Estimates, from a fitted model

# ML-estimated bandgap [eV]; ML-estimated thermal conductivity [W m⁻¹ K⁻¹]; ML-estimated atomic volume Ω [Å³/atom]; ML-estimated Young modulus [gigapascals]
CsAlSn2S6 is 2.8 0.8 27.2 35
Cd2H9Sn6N12I is 2.4 3.2 13.24 80
Ge0.6Si0.4Br4 is 3.8 0.65 34.9 12
MnTe0.95S0.05 is 1.7 2.0 26.1 50
SeF4 is 5.9 1.3 15.68 18
MgZnGeSe4 is 2.3 1.7 24.7 54
Ba4HfN4 (P-1) is 1.5 1.3 22.5 62
Ag1.84Li0.16GeS3 is 2.0 0.28 21.9 40
CsLaSiS4 is 4.0 0.9 27.8 34
CuGaS0.64Se1.36 is 1.9 3.3 20.8 80
Rb2TlNaBr6 is 2.4 0.38 34.8 17
CaGaAlSe1.2O2.8 is 3.9 2.2 17.23 80
Na2MgGe2S6 is 3.0 1.4 23.0 37
Fe0.77Mg0.23Sb2O4 is 2.0 2.1 15.33 61
CsTm0.03Ca0.97Cl3 is 8.0 1.2 31.7 32
CoZr2(SN)2 is 1.3 4.6 15.13 160
Na1.6Li0.4TeWO6 is 3.9 1.2 13.89 62
AgSn0.28Sb0.72Se2 (#225) is 0.68 0.33 24.3 48
Ba2SeTl2S5 (#12) is 1.9 0.60 28.2 39
Ca1.8Mg1.2Lu2O5H2 (#139) is 4.5 2.6 12.09 170
Zr3Au3Sb4 is 0.42 2.2 21.9 120
FeAg(PS3)2 is 1.6 1.6 20.5 39
KN2P is 5.5 8 12.98 150
Cu5.59TiSn0.41O8 is 1.5 2.7 11.46 120
KHoZnSe3 is 2.5 1.3 27.1 46
Cs2Sr3Al4SnS12 is 3.4 0.70 26.6 42
Rb3Nb2AsS11 is 2.0 0.9 26.1 27
In0.6Ga0.4CuTe2 is 1.1 3.5 28.4 57
BeGe2ZnN4 is 3.9 19 10.27 310
AgCd3GaS5 is 2.3 1.3 23.3 52
Rb0.08Li1.92TiWO6 is 3.4 2.5 10.51 160
Te0.83Se0.17 is 0.53 1.3 32.3 40